Calculated results with some random noise added

Within approximate HSE06, one O atom in an interstitial position paired with a single Ge atom replacing Ga at nearest-neighbour distance in β-Ga2O3 is found to have a transition level above valence band (+1/-1) of 2.32 eV.
A nearest-neighbor pair of a vacant O site and F at an O site in bixbyite In2O3 was studied in approximate HSE06, where its position of the +3/+2 level above the VBM equals 2.54 eV.
The S_O-W_Hf complex in monoclinic HfO2 was studied in approximate HSE06 (remark: a level of S_O–W_Hf may be missing), where its +4/+2 charge-state transition energy above the VBM equals 1.85 eV.
Cl at a site normally held by O in the first coordination shell of the Cl_O substitutional defect in Cu2O (space group Pn-3m) was studied in approximate HSE06, where its position of the 0/-1 level above the VBM equals 0.67 eV.
The Ti-on-Si substitution adjacent to a vacancy on the Si sublattice in β-Si3N4 (space group P63/m) was studied in approximate HSE06 (remark: Ti_Si–v_Si(0) can rearrange into a lower defect; the host may rearrange around Ti_Si–v_Si(0); the host may rearrange around Ti_Si–v_Si(-1); Ti_Si–v_Si can rearrange into a lower defect), where its transition level above valence band (0/-1) equals 1.39 eV.
A nearest-neighbor pair of a Nb_Ti substitution and a F_O substitution in rutile (TiO2) was studied in approximate HSE06 (remark: sensitive to the host's soft mode), where its transition level for +2/+1 relative to the VBM equals 2.99 eV.
Within approximate HSE06, Si occupying one Ga site and the In monovacancy on neighbouring sites in InGaZnO4 (space group P2/m) (an ordered alloy) (remark: Si_Ga–v_In(+2) can rearrange into a lower defect; the host may rearrange around Si_Ga–v_In(+2); a lower state of Si_Ga–v_In(+2) may be missing; Si_Ga–v_In(+1) can rearrange into a lower defect; the host may rearrange around Si_Ga–v_In(+1); Si_Ga–v_In can rearrange into a lower defect) is found to have a +2/+1 level, VBM-referenced of 0.15 eV.
Within approximate HSE06, the Hf_Al-Si_Al complex in wurtzite AlN (remark: the host may rearrange around Hf_Al–Si_Al(-2)) is found to have a transition level above valence band (-1/-2) of 5.64 eV.
Within approximate HSE06, Sr on the Hf sublattice next to N occupying one O site in HfZrO4 (space group Pc) (an ordered alloy) is found to have a thermodynamic +1/0 level above the valence band of 2.46 eV.
Within approximate HSE06, a F interstitial in CaF2 (space group Fm-3m) is found to have a transition level for 0/-1 relative to the VBM of 1.97 eV.
Within approximate HSE06, a Te vacancy paired with a Te vacancy in sphalerite ZnTe (remark: v_Te–v_Te can rearrange into a lower defect) is found to have a transition level above valence band (+2/0) of 0.97 eV.
Within approximate HSE06, a nearest-neighbor pair of a V_Ge vacancy and silicon substituting for germanium in rutile GeO2 (remark: Si_Ge–v_Ge(+2) can rearrange into a lower defect; the host may rearrange around Si_Ge–v_Ge(0); Si_Ge–v_Ge can rearrange into a lower defect) is found to have a transition level above valence band (+2/0) of -0.19 eV.
Within approximate HSE06, the Mg_Si substitutional defect with a vacant C site as its nearest neighbour in 4H-SiC is found to have a ε(0/-1) − E_V of 1.99 eV.
Within approximate HSE06, S replacing a Si atom in silicon is found to have a location of ε(+2/+1) above the valence band edge of 0.26 eV.
Within approximate HSE06, Si at a site normally held by Sc as a nearest neighbour of Mg occupying one Sc site in cubic Sc2O3 is found to have a +2/+1 level, VBM-referenced of 1.08 eV.
In at a site normally held by Ga next to Ga occupying one As site in zinc-blende GaAs was studied in approximate HSE06, where its energy of the +1/0 transition above the valence band top equals 0.51 eV.
Within approximate HSE06, a nearest-neighbor pair of an Al_Si substitution and substitutional Al on the Si sublattice in Si2N2O (space group Cmc21) is found to have a ε(-1/-2) referenced to the valence band edge of 2.08 eV.
Within approximate HSE06, a Zr atom occupying an Al site beside Ca replacing an Al atom in alpha-Al2O3 (space group R-3c) is found to have a location of ε(+2/+1) above the valence band edge of 0.38 eV.
F substituting for O paired with P at a Si site in zircon-type ZrSiO4 was studied in approximate HSE06 (remark: some electrons of F_O–P_Si(-4) may be the host's own), where its 0/-4 charge-state transition energy above the VBM equals 6.62 eV.
One C atom in place of a host O atom and Cl occupying one O site on neighbouring sites in monoclinic ZrO2 was studied in approximate HSE06 (remark: a level of C_O–Cl_O may be missing), where its energy of the -1/-2 transition above the valence band top equals 5.25 eV.
H at an interstitial site and a single B atom replacing N on neighbouring sites in h-BN was studied in approximate HSE06, where its transition level above valence band (0/-1) equals 2.79 eV.
Within approximate HSE06, oxygen replacing a sulfur atom next to rhenium at a molybdenum site in bulk 2H-MoS2 (remark: at or just beyond a band edge in HSE06) is found to have a location of ε(0/-1) above the valence band edge of 1.95 eV.
Within approximate HSE06, Sn on C's site next to interstitial H in C (space group Fd-3m) is found to have a ε(0/-1) − E_V of 3.79 eV.
Within approximate HSE06, As occupying one Si site next to the V_O defect in α-quartz SiO2 (remark: As_Si–v_O(+3) may not be converged; the host may rearrange around As_Si–v_O(+2); As_Si–v_O(+2) may not be converged; at or just beyond a band edge in HSE06) is found to have a (+3/+2) level measured from the valence band maximum of -0.15 eV.
The As vacancy next to one C atom in place of a host As atom in cubic BAs (space group F-43m) was studied in approximate HSE06 (remark: C_As–v_As(-1) can rearrange into a lower defect; C_As–v_As(-2) can rearrange into a lower defect; at or just beyond a band edge in HSE06), where its ε(-1/-2) above the valence band maximum equals 1.74 eV.
A single Si vacancy and a vacancy left by a missing Si atom on neighbouring sites in zinc-blende SiGe (an ordered alloy) was studied in approximate HSE06 (remark: v_Si–v_Si(+1) can rearrange into a lower defect; v_Si–v_Si(0) can rearrange into a lower defect; v_Si–v_Si can rearrange into a lower defect), where its thermodynamic charge transition level (+1/0) from the valence band equals 0.29 eV.
Ca on the La sublattice paired with the N-on-O substitution at nearest-neighbour distance in rhombohedral LaAlO3 was studied in approximate HSE06, where its -1/-2 level, VBM-referenced equals 1.91 eV.
Si on Ge's site next to a vacancy of Ge in diamond-cubic Ge (space group Fd-3m) was studied in approximate HSE06, where its E(-1/-2) − E_VBM equals -0.13 eV.
Within approximate HSE06, a Li_Ga substitution paired with Mg replacing a Ga atom in wurtzite GaN (space group P63mc) is found to have a ε(-2/-3) − E_V of 2.06 eV.
The F_O-Ga_Sn pair in romarchite (SnO) was studied in approximate HSE06, where its (+2/0) level measured from the valence band maximum equals 0.88 eV.
One C atom in place of a host S atom directly beside the C-on-S substitution in bulk 2H-WS2 was studied in approximate HSE06, where its E(-1/-2) − E_VBM equals 1.02 eV.
Within approximate HSE06, a complex of Si in place of one Zn atom and a V_Zn vacancy in wurtzite ZnO (space group P63mc) is found to have a E(+1/0) − E_VBM of 0.53 eV.